Estimated by a model fitted to DFT

## cubic CoSi2(110) with a bcc Mo(100) overlayer
ML-predicted r²SCAN+rVV10 results
work of separation: 4.5 J/m2

## Pnma YAlO3(100) on Ia-3 Y2O3(110)
ML-predicted r²SCAN+rVV10 results
work of separation: 2 J/m2

## monoclinic MgWO4(110) with a cubic TiCoSb(110) overlayer
ML-predicted r²SCAN+rVV10 results
work of separation: 1 J/m2

## hexagonal NbN(10-11) with a TiSi2(010) (Cmcm) overlayer
ML-predicted r²SCAN+rVV10 results
work of separation: 3.6 J/m2

## SiO2(101) (I-42d) with a tetragonal Sr4As2O(101) overlayer
ML-predicted r²SCAN+rVV10 results
work of separation: 2.6 J/m2

## hexagonal Nb3Se4(11-20) with a hexagonal YGa2(0001) overlayer
ML-predicted r²SCAN+rVV10 results
work of separation: 1.8 J/m2

## P63/mmc Cd(10-10) on R-3m RbYS2(11-20)
ML-predicted r²SCAN+rVV10 results
remark: this method failed a lab check: work of separation
work of separation: 0.6 J/m2

## Pm-3m Ba3SnO(100) on I41/a SrZnF4(001)
ML-predicted r²SCAN+rVV10 results
remark: this method failed a lab check: work of separation
work of separation: 1.1 J/m2

## I4/mcm Ni2B(101) on R-3m As(0001)
ML-predicted r²SCAN+rVV10 results
work of separation: 1.9 J/m2

## Cmcm BaPd(010) on Pm-3m RbHgF3(110)
ML-predicted r²SCAN+rVV10 results
remark: this method failed a lab check: work of separation
work of separation: 2.9 J/m2

## tetragonal CuGaS2(110) with a cubic HfB12(110) overlayer
ML-predicted r²SCAN+rVV10 results
remark: this method failed a lab check: work of separation
work of separation: 2.3 J/m2

## cubic Ge(111) with an orthorhombic PtSi(101) overlayer
ML-predicted r²SCAN+rVV10 results
remark: this method failed a lab check: work of separation
work of separation: 2.1 J/m2

## Mo(110) on Ca-ended CaTiO3(010) (orthorhombic perovskite structure)
ML-predicted r²SCAN+rVV10 results
remark: this method failed a lab check: a work of adhesion's change between two substrates
work of separation: 1.4 J/m2

## P-3m1 Ni2In3(0001) on P-3m1 Ba3MgNb2O9(0001)
ML-predicted r²SCAN+rVV10 results
remark: this method failed a lab check: work of separation
work of separation: 1.1 J/m2

## fcc Au(100) with an orthorhombic CaAg(010) overlayer
ML-predicted r²SCAN+rVV10 results
work of separation: 2.3 J/m2

## rhombohedral Ga2O3(0001) with a cubic FeNi3(111) overlayer
ML-predicted r²SCAN+rVV10 results
remark: this method failed a lab check: work of separation
work of separation: 1.7 J/m2

## Pnma ZrPtGe(100) on I41/a BaWO4(001)
ML-predicted r²SCAN+rVV10 results
remark: this method failed a lab check: work of separation
work of separation: 1.7 J/m2

## fcc Ni(100) with a δ-Ni2Si(101) overlayer
ML-predicted r²SCAN+rVV10 results
work of separation: 4.4 J/m2

## Zr(0001) coating on MgB-terminated MgB2(10−14) (aluminium diboride type)
ML-predicted r²SCAN+rVV10 results
remark: this method has passed no lab check, and failed one on pairs that react
work of separation: 3.7 J/m2

## orthorhombic BaSi2O5(100) with an AuCu3-type TmIn3(100) overlayer
ML-predicted r²SCAN+rVV10 results
remark: this method failed a lab check: work of separation
work of separation: 0.7 J/m2

## hexagonal AlN(10-10) with a tetragonal K2PtCl4(111) overlayer
ML-predicted r²SCAN+rVV10 results
work of separation: 0.7 J/m2

## F-43m InP(100) on P4/nmm CaHI(001)
ML-predicted r²SCAN+rVV10 results
work of separation: 0.3 J/m2

## antifluorite Ir2P(100) with a hexagonal Ru(0001) overlayer
ML-predicted r²SCAN+rVV10 results
work of separation: 5.5 J/m2

## fcc Pt(100) with a rock-salt HgPo(100) overlayer
ML-predicted r²SCAN+rVV10 results
work of separation: 2.9 J/m2

## rhombohedral Bi(0001) with an AlB2-type YSi2(10-10) overlayer
ML-predicted r²SCAN+rVV10 results
work of separation: 0.6 J/m2

## tetragonal SrAu2O4(100) with a hexagonal NbSe2(0001) overlayer
ML-predicted r²SCAN+rVV10 results
remark: this method failed a lab check: work of separation
work of separation: 0.7 J/m2

## hexagonal ScB2(0001) with a hexagonal Tb(0001) overlayer
ML-predicted r²SCAN+rVV10 results
work of separation: 4.3 J/m2

## P63/mmc Ti2InN(0001) on Pm-3m CoAl(110)
ML-predicted r²SCAN+rVV10 results
work of separation: 4.9 J/m2

## rhombohedral CaCO3(10-14) with a cubic NdSe(100) overlayer
ML-predicted r²SCAN+rVV10 results
remark: this method failed a lab check: work of separation
work of separation: 0.7 J/m2

## orthorhombic Cr3C2(100) with a bcc Li(110) overlayer
ML-predicted r²SCAN+rVV10 results
work of separation: 2.4 J/m2

## fcc Au(110) with an α-Pt2Si(112) overlayer
ML-predicted r²SCAN+rVV10 results
work of separation: 2.9 J/m2

## rhombohedral InF3(01-12) with a hexagonal ZrB2(11-20) overlayer
ML-predicted r²SCAN+rVV10 results
remark: this method failed a lab check: work of separation
work of separation: 1.8 J/m2